Neural-network predictions for possibly hypothetical materials (not simulated directly).

crystal; space group; method; resistivity at 300 K [μΩ cm]
orthorhombic Y-Ni-Cd compound YNiCd₄; Cmcm, No. 63; ML-DFT-r2SCAN; 21.9